Output of a DFT surrogate (not first-principles results)

In<sub>0.25</sub>Al<sub>0.5625</sub>Ga<sub>0.1875</sub>As/AlAsP (P fraction 0.9375) heterostructure (substrate: GaAs<sub>0.5625</sub>P<sub>0.4375</sub>(001)); ML-HSE06 + spin-orbit coupling (remark: this method failed a lab check); hole barrier from the first layer into the second: 0.86 eV
Al<sub>0.125</sub>Ga<sub>0.875</sub>P<sub>0.625</sub>Sb<sub>0.375</sub>/In<sub>0.3125</sub>Al<sub>0.6875</sub>As<sub>0.625</sub>Sb<sub>0.375</sub> heterostructure (substrate: In<sub>0.25</sub>Ga<sub>0.75</sub>As(001)); ML-HSE06 + spin-orbit coupling (remark: this method failed a lab check); hole barrier from the first layer into the second: -0.07 eV
Ge/AlGaAs (Al fraction 0.3125) heterostructure (substrate: GaP<sub>0.75</sub>Sb<sub>0.25</sub>(001)); ML-HSE06 + spin-orbit coupling (remark: this method failed a lab check); hole barrier from the first layer into the second: 0.79 eV
GaP0.125Sb0.875/AlSb on GaSb(110); ML-HSE06 + spin-orbit coupling (remark: this method failed a lab check); hole barrier from the first layer into the second: 0.38 eV
MgTe/HgMgTe (Hg fraction 0.6875) heterostructure (substrate: CdTe(001)); ML-HSE06 + spin-orbit coupling (remark: this method failed a lab check); hole barrier from the first layer into the second: -0.80 eV
In<sub>0.0625</sub>Ga<sub>0.9375</sub>As<sub>0.5</sub>P<sub>0.5</sub>/AlP heterostructure (substrate: InP(001)); ML-HSE06 + spin-orbit coupling (remark: this method failed a lab check); hole barrier from the first layer into the second: 0.67 eV
GaAsSb (Sb fraction 0.625)/AlGaSb (Al fraction 0.25) heterostructure (substrate: GaSb(001)); ML-HSE06 + spin-orbit coupling (remark: this method failed a lab check); hole barrier from the first layer into the second: 0.06 eV
Zn<sub>0.3125</sub>Cd<sub>0.6875</sub>Se<sub>0.875</sub>Te<sub>0.125</sub>/AlGaAs (Al fraction 0.6875) heterostructure (substrate: InP(110)); ML-HSE06 + spin-orbit coupling (remark: this method failed a lab check); hole barrier from the first layer into the second: -0.42 eV
ZnSeTe (Te fraction 0.125)/InAlP (In fraction 0.75) heterostructure (substrate: Al<sub>0.5625</sub>Ga<sub>0.4375</sub>Sb(001)); ML-HSE06 + spin-orbit coupling (remark: this method failed a lab check); hole barrier from the first layer into the second: -0.08 eV
AlPSb (Sb fraction 0.5625)/AlAsSb (Sb fraction 0.9375) heterostructure (substrate: In<sub>0.5</sub>Al<sub>0.5</sub>As(001)); ML-HSE06 + spin-orbit coupling (remark: this method failed a lab check); hole barrier from the first layer into the second: -0.49 eV
In0.9375Ga0.0625As0.9375Sb0.0625/GaAs0.125P0.875 on InAs(001); ML-HSE06 + spin-orbit coupling (remark: this method failed a lab check); hole barrier from the first layer into the second: -0.09 eV
AlAsSb (Sb fraction 0.4375)/AlGaSb (Al fraction 0.125) heterostructure (substrate: InP(001)); ML-HSE06 + spin-orbit coupling (remark: this method failed a lab check); hole barrier from the first layer into the second: -0.93 eV
In<sub>0.625</sub>Ga<sub>0.375</sub>As<sub>0.9375</sub>P<sub>0.0625</sub>/In<sub>0.4375</sub>Al<sub>0.375</sub>Ga<sub>0.1875</sub>As<sub>0.75</sub>Sb<sub>0.25</sub> heterostructure (substrate: GaSb(001)); ML-HSE06 + spin-orbit coupling (remark: this method failed a lab check); hole barrier from the first layer into the second: 0.00 eV
ZnCdSe (Zn fraction 0.1875)/InAlAs (In fraction 0.5625) heterostructure (substrate: ZnTe(001)); ML-HSE06 + spin-orbit coupling (remark: this method failed a lab check); hole barrier from the first layer into the second: -0.67 eV
AlSb/AlP heterostructure (substrate: InP(001)); ML-HSE06 + spin-orbit coupling (remark: this method failed a lab check); hole barrier from the first layer into the second: 1.07 eV
Al0.625Ga0.375As0.8125P0.1875/In0.375Al0.625P0.9375Sb0.0625 on InP(001); ML-HSE06 + spin-orbit coupling (remark: this method failed a lab check); hole barrier from the first layer into the second: 0.18 eV